At the ML-r²SCAN level, RuZn<sub>3</sub> deposited on GaAs(001) shows a γ<sub>int</sub> of 0.93 J m⁻².
According to ML-r²SCAN, PdZn deposited on GaN(0001) has a γ<sub>int</sub> of 1.63 J m⁻².
According to ML-r²SCAN, ZrGe<sub>2</sub> deposited on α-Ga<sub>2</sub>O<sub>3</sub>(0001) has a γ<sub>int</sub> of -2.38 J m⁻².
At the ML-r²SCAN level, Be4B on N-terminated diamond(111) shows a γ<sub>int</sub> of 4.13 J m⁻².
According to ML-r²SCAN, VP4 on Ge(111) has a γ<sub>int</sub> of 0.99 J m⁻².
At the ML-r²SCAN level, HfSi<sub>2</sub> deposited on H-terminated diamond(111) shows a γ<sub>int</sub> of 0.54 J m⁻².
According to ML-r²SCAN, C<sub>49</sub>-TiSi<sub>2</sub> deposited on InAlP<sub>2</sub>(001) has a γ<sub>int</sub> of 0.50 J m⁻².
According to ML-r²SCAN, YIr deposited on SiGe(001) has a γ<sub>int</sub> of -0.12 J m⁻².
At the ML-r²SCAN level, ZrSi<sub>2</sub> deposited on GaN(0001) shows a γ<sub>int</sub> of 0.62 J m⁻².
According to ML-r²SCAN, TiC on CdTe(110) has a γ<sub>int</sub> of 0.90 J m⁻².
According to ML-r²SCAN, MgGa2 on ZnO(000-1) has a γ<sub>int</sub> of -2.47 J m⁻².
At the ML-r²SCAN level, PdCoO<sub>2</sub> deposited on Si(001), with Ge segregation shows a γ<sub>int</sub> of -4.13 J m⁻².
At the ML-r²SCAN level, ScZn<sub>12</sub> deposited on ZnO(000-1) shows a γ<sub>int</sub> of -0.38 J m⁻².
At the ML-r²SCAN level, NbS deposited on β-Ga<sub>2</sub>O<sub>3</sub>(010) shows a γ<sub>int</sub> of 0.50 J m⁻².
According to ML-r²SCAN, RuAl deposited on Si(001), with Au segregation has a γ<sub>int</sub> of 0.32 J m⁻².
According to ML-r²SCAN, Er<sub>3</sub>Si<sub>5</sub> deposited on 4H-SiC(0001) has a γ<sub>int</sub> of 1.34 J m⁻².
At the ML-r²SCAN level, Hf<sub>2</sub>Cu deposited on Ga<sub>2</sub>AsP(001) shows a γ<sub>int</sub> of -0.23 J m⁻².
At the ML-r²SCAN level, CuAl on GaSb(110) shows a γ<sub>int</sub> of 0.99 J m⁻².
At the ML-r²SCAN level, Fe<sub>3</sub>Ga deposited on BP(001) shows a γ<sub>int</sub> of 2.34 J m⁻².
At the ML-r²SCAN level, MgEr deposited on BAs(001) shows a γ<sub>int</sub> of -1.01 J m⁻².
According to ML-r²SCAN, TiH<sub>2</sub> deposited on AlGaN<sub>2</sub>(000-1) has a γ<sub>int</sub> of -0.86 J m⁻².
At the ML-r²SCAN level, CoSn<sub>2</sub> deposited on 4H-SiC(0001) shows a γ<sub>int</sub> of 1.36 J m⁻².
At the ML-r²SCAN level, ZrB<sub>12</sub> deposited on GaSb(001) shows a γ<sub>int</sub> of 1.39 J m⁻².
At the ML-r²SCAN level, TiOs deposited on InGaP<sub>2</sub>(001) shows a γ<sub>int</sub> of 0.75 J m⁻².
At the ML-r²SCAN level, Ti<sub>2</sub>Pd deposited on AlGaAs<sub>2</sub>(110) shows a γ<sub>int</sub> of 0.42 J m⁻².
At the ML-r²SCAN level, IrTe<sub>2</sub> deposited on GaN(000-1) shows a γ<sub>int</sub> of 1.57 J m⁻².
At the ML-r²SCAN level, PtTe2 on O-terminated diamond(111) shows a γ<sub>int</sub> of -1.91 J m⁻².
At the ML-r²SCAN level, ZrNi<sub>2</sub>Si<sub>2</sub> deposited on AlN(0001) shows a γ<sub>int</sub> of 2.12 J m⁻².
According to ML-r²SCAN, W<sub>5</sub>Si<sub>3</sub> deposited on Si(110) has a γ<sub>int</sub> of 1.42 J m⁻².
According to ML-r²SCAN, CaBi2 on N-terminated diamond(001) has a γ<sub>int</sub> of 2.50 J m⁻².
According to ML-r²SCAN, TaB<sub>2</sub> deposited on GaN(10-10) has a γ<sub>int</sub> of 1.46 J m⁻².
According to ML-r²SCAN, ScSi deposited on AlAs(001) has a γ<sub>int</sub> of 0.06 J m⁻².